Estimated by a model fitted to DFT

We ran ML-predicted HSE06 on the Ti_Hf substitutional defect in the first coordination shell of P at a site normally held by Hf in m-HfO2 (remark: shallow levels aren't counted) and found that its transition level above valence band (-2/-4) is 5.25 eV.